ML estimates for known or invented materials (not first-principles results)

Calculations on a dilute Mn impurity in Al (aluminium) with ML-r2SCAN yield a solution energy E_sol (elemental solute reference) of -0.6 eV. Calculations on Ga(010) on InTaO4(010) (wolframite structure) with ML-r²SCAN+rVV10 with HSE06 band edges yield an n-type Schottky barrier of 1.5 eV. With ML-r²SCAN+rVV10, we obtain for La3GeN in Cmcm a plasma frequency of 2.6 eV. Calculations on Au3Cu on Si(111), with segregated Bi with ML-r²SCAN with HSE06 band edges (remark: this method failed a lab check) yield an n-type Schottky barrier of 0.5 eV. Calculations on a-SiO2/(Nb,Gd)Ox/a-HfO2 (Nb:Gd = 75:25 in the interlayer) with ML-r2SCAN (remark: a learned potential made the glass; this method failed a lab check; the HfO2 is largely crystalline) yield a ΔVt of -0.19 V. Calculations on Nd6NpO12 in R-3 with ML-r2SCAN yield a hole effective mass of 20 m₀. Calculations on I-42m Cu2ZnGeS4(001) on P4mm BaTiO3(110), fit 4 with ML-r²SCAN+rVV10 with HSE06 band edges yield a VBO (Cu2ZnGeS4 relative to BaTiO3) of 2.4 eV. With ML-r2SCAN, we obtain for Mo2N on InAlP2(110) an interfacial energy per unit area (γ_int) of 1.2 J m⁻². Calculations on non-crystalline Pb0.49Ti0.27La0.15Bi0.09O1.39 with ML-r²SCAN with HSE06's shift (remark: a learned potential made the glass; this method failed a lab check) yield a predicted optical gap E_opt from Tauc extrapolation of 3.1 eV. With ML-LDA, we obtain for Ta4Al4Zn7CuO24 in P-1 a predicted bandgap of 0.8 eV. With ML-r2SCAN, we obtain for Y2MgCaC in P4/mmm an elastic shear modulus of 43 GPa. Calculations on the LaAl0.25Y0.75O3–AgTaO3 heterointerface (substrate: BaTiO3(001)) with an ML model of a dielectric-dependent hybrid + spin-orbit coupling (remark: this method failed a lab check) yield a VBO (LaAl0.25Y0.75O3 relative to AgTaO3) of -0.6 eV. With ML-r²SCAN+rVV10 with HSE06 band edges, we obtain for Nb(110) on Ta2O5(110) (B-type pentoxide structure) an n-type Schottky barrier of 0.7 eV. With ML-r²SCAN+rVV10, we obtain for non-crystalline Zn0.59Si0.32Nb0.09O1.46 (remark: a learned potential made the glass) a formation energy relative to the pure elements of -2.3 eV atom⁻¹. Calculations on a-SiO2/(Pb,Zr)Ox/a-HfO2 (Pb:Zr = 50:50 in the interlayer) with ML-r2SCAN (remark: a learned potential made the glass; this method failed a lab check; the HfO2 is largely crystalline) yield a ΔVt of -0.53 V. With ML-r2SCAN, we obtain for the (0001) surface plane of TiNbC2 in R-3m a r2SCAN Ead(CO) of -2.4 eV. With ML-r²SCAN+rVV10, without spin-orbit coupling, over all directions, we obtain for NaScS2 in R-3m an effective mass of electrons of 0.7 m₀. Calculations on Si on Ga's site in AgGaW2O8 in P2/c with ML-HSE06 (remark: further charges may be stable) yield a transition level ε(+/0) measured from the VBM of 2.8 eV. Calculations on the point defect Li_Mg in MgV2O6 (magnesium metavanadate) in C2/m with an ML model of the study of a defect (r²SCAN, against HSE06's band edges) (remark: further charges may be stable) yield a mid-gap defect formation energy in the most favourable chemical-potential limit of 0.9 eV. Calculations on the point defect Vac_P in NaGe3AsP2 in Pmc2_1 with ML-r²SCAN with HSE06 band edges (remark: further charges may be stable) yield a transition level ε(+/0) measured from the VBM of 0.5 eV. With ML-r²SCAN+rVV10, we obtain for the SiGe(110) (F-43m)/Ba2ZnAs2(010) (Ibam) interface (remark: this method failed a lab check) a work per unit area to separate the interface into two free surfaces of 0.9 J m⁻². With ML-r²SCAN+rVV10 with HSE06 band edges, we obtain for P212121 BaGeO3(001) on Fm-3m BaO(100) a VBO (BaGeO3 relative to BaO) of -2.3 eV. Calculations on GeV2O7 in C2/m with ML-r2SCAN yield a hole effective mass of 3 m₀. With an ML model of a learned potential, we obtain for non-crystalline Te0.35Se0.31Si0.2Sb0.14 a density of 4.4 g/cc.